Estimated by a model fitted to DFT

Formula	Case	Method	Remark	(+2/+1) CTL above the VBM [eV]
2H-aluminum nitride	C-Co pair (C<sub>N</sub>–Co<sub>i</sub>)	surrogate HSE	shallow levels aren't counted	1.55